# Predictions of a model fitted to DFT for materials that may not exist (not calculations)

compound, symmetry, case, method, remark, result
Cd8Hg7S8Se8Ta, P1, -, ML-HSE06, -, estimated energy band gap 0.00 eV
C14H7N3O6, P2/c, -, ML-r2SCAN, -, electronic dielectric constant 3.30
a-Al2O3-SiO2-La2O3 (molar ratio 59.5:34.7:5.8), -, -, an ML model of a learned potential, -, density ρ 3.08 g/cc
ZnSbO3, R3, -, ML-DD-RSH-CAM with spin-orbit coupling, -, estimated energy band gap 2.97 eV
Au on AlN(0001), -, -, ML-r2SCAN with HSE06 band edges, this method failed a lab check, n-type barrier height 2.50 eV
Br3Cl9Cs4Sn2, Cmm2, -, ML-HSE06, -, estimated energy band gap 3.29 eV
NiTa5, P4/mmm, (001) face, ML-LDA, -, surface energy 2.75 J/m²
Sr3HfSn2S3O6, P21, "(100) surface, from the bulk band edges", ML-HSE06, -, ionization potential (IP) 6.27 eV
Rh4Si3Zn, P1, -, ML-r2SCAN, -, bulk elastic modulus 198 GPa
a-MgO-Y2O3-SiO2-La2O3 (molar ratio 53.9:12.6:26.3:7.2), -, -, ML-HSE06, a learned potential made the glass, estimated band gap including tail states 5.21 eV
OTa2Zr4, Fd-3m, -, ML-r2SCAN, -, plasma energy 2.16 eV
La2Co2Ga2C, C2/m, -, ML-r2SCAN, -, rigidity modulus 35.7 GPa
FeP4Ru, P63cm, "Fe-site vacancy (V_Fe), under the most favorable growth conditions for the defect", ML-r2SCAN with HSE06 band edges, further charges may be stable, formation energy with the Fermi level at midgap 2.60 eV
chalcopyrite AlGaN2, -, substitutional C on the N site (C_N), ML-r2SCAN with HSE06 band edges, further charges may be stable, (0/+1) level relative to the valence band maximum 0.64 eV
Ba2La2O13Pb6, C2/m, -, ML-r2SCAN, -, mh 1.44 mₑ
amorphous Sb78Al22 oxide, -, -, ML-r2SCAN, a learned potential made the glass, estimated band gap including tail states 2.50 eV